Approximate values from a learned model for real and hypothetical materials.

Crystal; Symmetry; Functional; Eg (r2SCAN+SOC) [eV]
Au3 La2 Mg3 S1 Te11 Y3; P4/nmm; ML-r²SCAN + spin-orbit coupling; 0.42
Ga2 S3; R-3c; ML-r²SCAN + spin-orbit coupling; 1.08
Ag1 Na1 O6 P2; P21/c; ML-r²SCAN + spin-orbit coupling; 3.23
Cl1 H9 N2 O3 S1 Sn15; P-1; ML-r²SCAN + spin-orbit coupling; 1.12
S1 Tl2; R3m; ML-r²SCAN + spin-orbit coupling; 0.84
Ba10V6O25; P-6; ML-r²SCAN + spin-orbit coupling; 2.87
Ba2 F7 Rh1; P21/c; ML-r²SCAN + spin-orbit coupling; 2.65
AgCdZnAlS4; I-4; ML-r²SCAN + spin-orbit coupling; 2.04